Estimated by a model fitted to DFT

ML-HSE predicts that a Mg substitutional on Ga adjacent to a W substitutional on Ga in monoclinic Ga2O3 (remark: shallow levels aren't counted) has a transition level below conduction band (+1/0) of 1.37 eV.
surrogate HSE predicts that C on O's site next to Zn on La's site in hexagonal La2O3 (space group P-3m1) has a binding energy (positive if they attract) (C_O(+4) + Zn_La(-1) → C_O–Zn_La(+3)) of 2.62 eV.
estimated r²SCAN predicts that interstitial C diffusion in monoclinic HfO2 (+2 charge state) has a migration barrier of 1.36 eV.
ML-estimated HSE gives a Lu substitutional on Ga adjacent to a Li interstitial in InGaZnO4 (space group P2/m, no. 10) (ordered arrangement of the alloy atoms) a binding energy (positive if they attract) (Lu_Ga(0) + Li_i(+1) → Lu_Ga–Li_i(+1)) of 0.1 eV.
ML-HSE predicts that a Cu substitutional on C adjacent to a vanadium interstitial in 4H-SiC (remark: shallow levels aren't counted) has a transition level below conduction band (-1/-2) of 0.39 eV.
ML-predicted HSE gives N on O's site next to N on O's site in cubic Y2O3 (space group Ia-3) (remark: shallow levels aren't counted) a transition level above valence band (+4/+3) of 0.94 eV.
surrogate r²SCAN gives interstitial Sc diffusion in θ-Al2O3 (+1 charge state) a migration barrier of 0.97 eV.
surrogate HSE gives a Nb substitutional on Zr adjacent to a Co interstitial in m-ZrO2 a binding energy (positive if they attract) (between neutral defects) of 0.4 eV.